Q: What does ML-r²SCAN give for rhombohedral trilithium heptaphosphide (R-3m) (remark: without LO-TO splitting)?
A: The highest zone-center phonon frequency is 497 cm⁻¹.

Task: estimate the ML-r²SCAN result for monoclinic TiMo<sub>5</sub> (C2/m).
Answer: plasma frequency 6.29 eV

Q: What does ML-r²SCAN give for the orthorhombic Ba<sub>3</sub>MgCl<sub>8</sub>O<sub>24</sub> (0 0 1) surface (Amm2)?
A: The ionization potential is 7.25 eV.

Q: What does ML-r²SCAN+rVV10 give for a neutral S vacancy in monoclinic CsTlSiS<sub>3</sub> (C2/m) (S-rich regime)?
A: The formation energy is 2.58 eV.

Q: What does ML-HSE06+D3 give for monoclinic Mn<sub>3</sub>Sb<sub>3</sub>P<sub>2</sub>Se<sub>6</sub>S<sub>8</sub> (P2<sub>1</sub>)?
A: The estimated band gap is 1.83 eV.

Q: What does an ML model of a dielectric-dependent hybrid+SOC give for the PbTiO<sub>3</sub>/NaTa<sub>x</sub>Nb<sub>1−x</sub>O<sub>3</sub> (x = 0.5) interface grown on SrZrO<sub>3</sub>(001) (remark: this method failed a lab check)?
A: The hole barrier from the first layer into the second is 0.87 eV.

Q: What does ML-r²SCAN give for rhombohedral ScPo<sub>2</sub> (R-3)?
A: The bulk modulus is 27.6 GPa.

Task: estimate the ML-r²SCAN+rVV10 result for triclinic BaNa<sub>2</sub>SnSe<sub>3</sub>S (P1) (remark: without LO-TO splitting).
Answer: highest zone-center phonon frequency 324 cm⁻¹

Q: What does ML-r²SCAN with hybrid band edges give for GaN with an a-Dy<sub>0.8</sub>Ca<sub>0.2</sub>O<sub>1.4</sub> overlayer (remark: a learned potential made the glass; this method failed a lab check; 4f levels left out)?
A: The electron barrier is 1.27 eV.

Task: estimate the ML-r²SCAN result for triclinic Ca<sub>4</sub>Si<sub>2</sub>O<sub>7</sub>F<sub>2</sub> (P-1).
Answer: electronic permittivity 2.72

Task: estimate the ML-r²SCAN+rVV10 result for a film of B2 ErMg(100) on hexagonal Nb<sub>5</sub>N<sub>6</sub>(0001), coincidence cell 2 (remark: this method failed a lab check).
Answer: work of separation 3.41 J/m²

Q: What does ML-r²SCAN give for the (100) surface of PrScS3 (Pnma) (remark: 4f levels left out)?
A: The ionization potential is 6.25 eV.

Task: estimate the ML-r²SCAN result for monoclinic Sc<sub>4</sub>Mo<sub>2</sub>C<sub>3</sub>S<sub>3</sub> (C2/c).
Answer: shear modulus 108 GPa

Task: estimate the ML-r²SCAN+rVV10 with HSE06 band edges result for a tetragonal CoPt(101)/rock-salt LiF(100) stack (remark: this method failed a lab check).
Answer: electron barrier 5.58 eV

Q: What does an ML model of a dielectric-dependent hybrid+SOC give for the AgSbO<sub>3</sub>/KTa<sub>x</sub>Nb<sub>1−x</sub>O<sub>3</sub> (x = 0.5) interface grown on La<sub>0.5</sub>Y<sub>0.5</sub>ScO<sub>3</sub>(001) (remark: this method failed a lab check)?
A: The hole barrier from the first layer into the second is 0.64 eV.

Q: What does ML-r²SCAN+rVV10 give for a film of cubic Ti<sub>2</sub>C(110) on fluorite-type DyH<sub>2</sub>(111) (remark: this method failed a lab check)?
A: The work of separation is 2.37 J/m².

Q: What does ML-r²SCAN+rVV10 give for glassy HfO<sub>2</sub>–GeO<sub>2</sub>–Al<sub>2</sub>O<sub>3</sub>–ZrO<sub>2</sub> (37 mol% HfO<sub>2</sub>, 31.2 mol% GeO<sub>2</sub>, 15.6 mol% Al<sub>2</sub>O<sub>3</sub>, 16.2 mol% ZrO<sub>2</sub>) (remark: a learned potential made the glass)?
A: The Young's modulus is 124 GPa.

Q: What does ML-r²SCAN give for a CoV electrode on a-HfO<sub>2</sub> (remark: a learned potential made the glass; this method failed a lab check)?
A: The effective work function is 3.95 eV.

Q: What does ML-r²SCAN give for CsIrPbH6 (P3m1)?
A: The bulk modulus is 20.1 GPa.

Task: estimate the ML-r²SCAN result for a LaIr<sub>2</sub> contact to ZnTe(110).
Answer: interface energy 0.06 J/m²

Task: estimate the ML-r²SCAN result for orthorhombic Pd<sub>3</sub>GaSn<sub>2</sub> (Cmcm).
Answer: mean linear thermal expansion at 300 K 13.2 ppm/K

Q: What does ML-r²SCAN+rVV10 give for monolayer PtSe2 on Ru(11-20)?
A: The unrelaxed work of separation is 3.88 J/m².

Q: What does ML-r²SCAN+rVV10 give for TiN(001) on MoB(112) (α-MoB structure) (remark: this method failed a lab check)?
A: The work of separation is 2.22 J/m².

Q: What does an ML model of the study of a defect (r²SCAN+rVV10, against HSE06's band edges) give for Ge-site Al in monoclinic Ge<sub>2</sub>SiSe<sub>6</sub> (C2/c) (remark: further charges may be stable)?
A: The defect's formation energy in mid-gap, under the growth that favours it is 0.09 eV.